Approximate values from a learned model for possibly hypothetical materials.

Within ML-DFT (r2SCAN), RaZnAsF [No. 129] (remark: without LO-TO splitting) is found to have a highest-frequency Γ mode without LO–TO splitting of 254 cm-1.
Within ML-DFT (r2SCAN), Ca₂Bi₂(PO₄)₃Cl [No. 8] (at 300 kelvin) is found to have an isotopically pure lattice thermal conductivity of 1.33 W/m·K.
the WSi₂(110)/single-layer ZrSe₂ junction was studied in ML-r2SCAN+rVV10 with HSE06 band edges (remark: this method failed a lab check), where its n-type barrier height equals 0.30 eV.
Within ML-DFT (r2SCAN), Fe₂RhGe (001) [No. 123] is found to have an E_surf of 1.79 J/m².